ML-r2SCAN+rVV10 with HSE06 band edges gives a W5Si3(110) contact to Th3Sb4(110) (remark: this method failed a lab check) a Schottky barrier height for electrons of -0.19 eV.
ML-r2SCAN+rVV10 with HSE06 band edges gives an In(101) contact to OsAs2(001) (remark: this method failed a lab check) a Schottky barrier height for electrons of 0.76 eV.
ML-r2SCAN+rVV10 with HSE06 band edges gives Im-3m Fe(110) on F-43m ZnS(110) (remark: this method failed a lab check) a Schottky barrier height for electrons of 0.86 eV.
ML-r2SCAN+rVV10 with HSE06 band edges predicts that P63mc MoN(11-20) on Pn-3m Cu2O(110) (remark: this method failed a lab check) has a Schottky barrier height for electrons of 0.75 eV.